| Crystal | Space group | System | Theory | Formation energy [eV] |
|---|---|---|---|---|
| RbAcTe2 | R-3m | neutral Te vacancy, Te-rich | ML-r2SCAN+rVV10 | 4.65 |